crystal & symmetry & functional & remark & result \\
\hline
WB2/AlAs(001) interface & - & ML-r²SCAN & - & interface energy 1.9 J/m² \\
BaSbO2Cl(1 3 1) surface & Cmcm, No. 63 & ML-r²SCAN & - & ionization potential 5.0 eV \\
Ta0.54Si0.46O1.795N0.317 glass & - & ML-r2SCAN+rVV10 & a learned potential made the glass & formation energy -2.7 eV/atom \\
Ba2TaVN6 & I4/mmm, No. 139 & ML-r2SCAN+U & without LO-TO splitting & highest zone-center phonon frequency 1072 cm⁻¹ \\